Surrogate-model predictions

* NbAu<sub>2</sub> (11-20)/Cs<sub>2</sub>S<sub>3</sub> (010) interface: ML-r2SCAN+rVV10 (remark: this method failed a lab check: work of separation) separation work 0.5 J/m2
* TiO (20-1)/Ba<sub>2</sub>ZrO<sub>4</sub> (001) interface: ML-r2SCAN+rVV10 (remark: this method failed a lab check: work of separation) separation work 1.3 J/m2
* NiS (11-20)/Pt<sub>3</sub>Si (11-1) interface: ML-r2SCAN+rVV10 separation work 1.8 J/m2
* HfTe<sub>5</sub> (010)/HfSiS (001) interface: ML-r2SCAN+rVV10 separation work 0.3 J/m2